Estimates for ideal, clean interfaces

When Ag4SiO4(111)/KInTe2(110) is calculated with ML-r²SCAN+rVV10, the separation work is 0.95 J/m².
When Cmcm V2B3(010) on P4/mbm Mo3B2(100) is calculated with ML-r²SCAN+rVV10, the separation work is 5.83 J/m².
We ran ML-r²SCAN+rVV10 on YSi(010)/YPt3(110) and found that its separation work is 4.48 J/m².
We ran ML-r²SCAN+rVV10 on YAg(110)/MgF2(110) (remark: this method failed a lab check: work of separation) and found that its separation work is 0.93 J/m².
When SrCl2(111)/NbFeSb(110) is calculated with ML-r²SCAN+rVV10, the separation work is 0.56 J/m².
When Ir2Si(001)/CoPt(001) is calculated with ML-r²SCAN+rVV10, the separation work is 4.24 J/m².
We ran ML-r²SCAN+rVV10 on Im-3m W(110) on Fm-3m Au(110) and found that its separation work is 3.41 J/m².
We ran ML-r²SCAN+rVV10 on RbHoSe2(10-11)/MgSiN2(100) and found that its separation work is 0.68 J/m².
We ran ML-r²SCAN+rVV10 on the Mg(0001)/SrMoO4(112) interface (remark: this method failed a lab check: a work of adhesion's change between two substrates) and found that its ideal work of separation (W_sep) is 0.71 J/m².
We ran ML-r²SCAN+rVV10 on Cu3PSe4(010)/SrMg2As2(0001) and found that its separation work is 0.63 J/m².
When Fm-3m Pd(111) on Cmcm SrSn(010) is calculated with ML-r²SCAN+rVV10, the separation work is 2.31 J/m².
We ran ML-r²SCAN+rVV10 on LaGa2(0001)/Tb(10-11) and found that its separation work is 2.6 J/m².
When Y5Ge3(10-10)/HgCdO2(100) is calculated with ML-r²SCAN+rVV10 (remark: this method failed a lab check: work of separation), the separation work is 4.01 J/m².
We ran ML-r²SCAN+rVV10 on Im-3m Mo(100) on P63/mmc Zr(10-10) and found that its separation work is 4.85 J/m².
When Ir4Si5(001)/Be2C(111) is calculated with ML-r²SCAN+rVV10 (remark: this method failed a lab check: work of separation), the separation work is 1.79 J/m².
When cubic CdSe(111)A/CsO(010) is calculated with ML-r²SCAN+rVV10, the separation work is 0.63 J/m².
We ran ML-r²SCAN+rVV10 on NbSi2(10-10)/As2S3(010) (remark: this method failed a lab check: work of separation) and found that its separation work is 1.83 J/m².
We ran ML-r²SCAN+rVV10 on CuAu3(100)/Pb2OClF(010) (remark: this method failed a lab check: work of separation) and found that its separation work is 0.71 J/m².
When BaNb4O6(100)/Ag(100) is calculated with ML-r²SCAN+rVV10, the separation work is 2.06 J/m².
We ran ML-r²SCAN+rVV10 on ε-GaSe(0001)/cubic ZnS(111)B and found that its separation work is 0.3 J/m².
We ran ML-r²SCAN+rVV10 on P63/mmc CaIn2P2(0001) on F-43m GaAs(111)B and found that its separation work is 1.65 J/m².
We ran ML-r²SCAN+rVV10 on Pnma NiGe(001) on I41/amd YPO4(100) (remark: this method failed a lab check: work of separation) and found that its separation work is 0.54 J/m².
We ran ML-r²SCAN+rVV10 on Ti2AlN(0001)/hexagonal CdSe(0001)A (remark: this method failed a lab check: work of separation) and found that its separation work is 2.72 J/m².
We ran ML-r²SCAN+rVV10 on TaSi2(0001)/PdGe(101) and found that its separation work is 3.11 J/m².